K7NaPb4Cl16 (Cm) by ML-r2SCAN => electronic permittivity by r2SCAN 2.9
Ba4Tl3VSe4S6 (Pnma) by ML-r2SCAN => electronic permittivity 6.7
AgPt(SeO4)2 (C2/m) by ML-HSE06 => electronic permittivity 4.1
RaZnSiS4 (Ama2) by ML-r2SCAN => electronic permittivity 4.4
Be4N2Se (Cmcm) by ML-HSE06 => electronic permittivity 5.1
CsLiSeO3·2H2O (Cm) by ML-HSE06 => electronic permittivity 2.4
Rb2Na2LaEuHoF12 (P3m1) by ML-r2SCAN => electronic permittivity 2.4
CaYInBr6 (P-31c) by ML-HSE06 => electronic permittivity 3.4